ML estimates for possibly hypothetical materials

triclinic RbZn$_2$(HPO$_4$)(PO$_4$) [P$\bar{1}$], zirconium dopant on a zinc site
functional: ML-r2SCAN with HSE06 band edges
remark: further charges may be stable
transition level above valence band (0/-1): 5.46 eV